For comparison, SnBi has an ML-estimated melting temperature T_m of 540 kelvin.
For comparison, InCd4B3O10 has an ML-estimated band gap of 3.27 electronvolts.
For comparison, Ag3LiAl4 has an ML-estimated compressional wave velocity of 4822 m/s.
For comparison, K1.48Zn0.8Ti7.2O16 has an ML-estimated elastic stiffness constant C33 of 220 GPa.
For comparison, CdHfCl6 has an ML-estimated highest phonon frequency of 330 cm⁻¹.
For comparison, Tb2Ga has an ML-estimated Debye temperature Θ_D of 260 kelvin.
For comparison, CeOSbS2 has an ML-estimated band gap of 0.97 electronvolts.
For comparison, Pr3Ir0.8Ru0.2O7 has an ML-estimated band gap of 1.27 electronvolts.
For comparison, VCoP has an ML-estimated melting temperature T_m of 1771 kelvin.
For comparison, NbSi1.94Ga0.06 (space group No. 180) has an ML-estimated lattice constant a of 5.253 Å.
For comparison, ErGeRbSe4 has an ML-estimated band gap of 2.19 electronvolts.
For comparison, Ge0.98Cu0.02I2 has an ML-estimated volume per atom of 35.9 Å³.
For comparison, Ag4Si2Te5 has an ML-estimated band gap of 1.26 electronvolts.
For comparison, V2As0.61S0.39C has an ML-estimated formation enthalpy of -0.51 eV per atom.
For comparison, Li4SiO4 has an ML-estimated Debye temperature Θ_D of 794 kelvin.
For comparison, GaCdN0.5Br0.5O4 has an ML-estimated compression modulus of 74 GPa.